Ga3CuAs2Te2 in P-4m2, no. 115, Cu-site Ni, in the growth that favours it most by ML-r²SCAN+rVV10 with HSE06 band edges (remark: further charges may be stable) => formation energy ΔE_f with the Fermi level at the center of the bandgap 0.8 eV